Machine-learning estimates, not calculations

Within estimated r²SCAN+rVV10, I4/mcm Ta5Si3(110) on C2/m SrBi2O4(100) (remark: this method failed a lab check: work of separation) is found to have an interface separation energy of 1.55 J m⁻².